Estimates for ideal, clean interfaces

surrogate r2SCAN+rVV10 run on rhombohedral Ga2O3(10-11)/cubic PbSe(100) stack finished: work of separation (WoS) = 0.8 J/m²
surrogate r2SCAN+rVV10 run on cubic InP(110)/cubic BeTe(110) stack finished: work of separation (WoS) = 1.5 J/m²
surrogate r2SCAN+rVV10 run on cubic HfIr3(111)/cubic PrMg(111) stack finished: work of separation (WoS) = 3.75 J/m²
surrogate r2SCAN+rVV10 run on orthorhombic RbO(011)/HfO2(210) [Pca21] stack finished: work of separation (WoS) = 1.4 J/m²
surrogate r2SCAN+rVV10 run on tetragonal TaAs(101)/hexagonal Ti(10-11) stack finished: work of separation (WoS) = 4.32 J/m²
surrogate r2SCAN+rVV10 run on rhombohedral Ba2BiSbO6(0001)/hexagonal MoS2(0001) stack finished: work of separation (WoS) = 0.32 J/m²
surrogate r2SCAN+rVV10 run on cubic NdTe(100)/tetragonal Nb3B2(100) stack finished: work of separation (WoS) = 2.16 J/m²
surrogate r2SCAN+rVV10 run on monoclinic TiO(001)/tetragonal Nb3Si2(111) stack finished: work of separation (WoS) = 2.96 J/m²